Neural-network predictions for real and hypothetical materials (not first-principles results)

ML-DFT-r2SCAN run on Pd2Lu2O7 (space group No. 227) finished: r2SCAN high-frequency relative permittivity = 7.9
ML-DFT-r2SCAN run on MgCdGe2P4 (space group No. 82) finished: average electron effective mass = 0.4 mₑ
ML-DFT-r2SCAN run on Cs3MgF5 (space group No. 140), (101) surface plane finished: ionization potential = 5.9 eV
ML-DFT-r2SCAN run on Ba4CaAg (space group No. 15) finished: estimated VBM–CBM gap = 0.0 eV
ML-DFT-r2SCAN run on Y2RuIrCu4 (space group No. 38) finished: free-carrier plasma frequency = 3.1 eV
ML-DFT-r2SCAN run on ScPtAs (space group P-62m) finished: E_f = -1.2 eV/atom
ML-DFT-r2SCAN run on Rb4Nb11Ru4O28 (space group No. 2) finished: E_f = -2.4 eV/atom
ML-r2SCAN+U run on Ba5Fe3Te2O15 (space group No. 12) finished: average electron effective mass = 1.1 mₑ
ML-DFT-PBEsol run on Ni4Ga3Ge (space group No. 146) finished: room-temperature resistivity = 13 micro-ohm cm
ML-DFT-HSE06 run on CsN3O6(TeO3)2 (space group No. 164) finished: estimated VBM–CBM gap = 4.3 eV
ML-DFT-r2SCAN run on CrRe (space group No. 129), (110) surface plane finished: work function φ = 4.9 eV
ML-DFT-r2SCAN run on amorphous Ta2O5/Nb2O5-doped HfO2 (19.5 mol% Ta2O5 and 2.4 mol% Nb2O5) (remark: a learned potential made the glass) finished: dielectric constant κ (static) = 19
ML-r2SCAN with HSE06's shift run on amorphous Si0.8La0.2OxNy (N/(N+O) = 0.49) (remark: a learned potential made the glass; this method failed a lab check) finished: estimated Tauc gap energy ET = 4.7 eV
ML-r2SCAN+rVV10 with HSE06 band edges run on film of scandium oxysulfide (0001) (P63/mmc) on titanium trisulfide (001) (P21/m), lattice match 2 finished: ΔEv (Sc2O2S relative to TiS3) = 0.2 eV
ML-HSEsol run on BeAl4Se7 (space group No. 4) finished: E_f = -1.0 eV/atom
ML-r2SCAN+rVV10 run on P63/mmc Mg(10-10) on P-3m1 Ta2C(0001) (remark: this method failed a lab check) finished: work of interfacial separation = 3.0 J/m2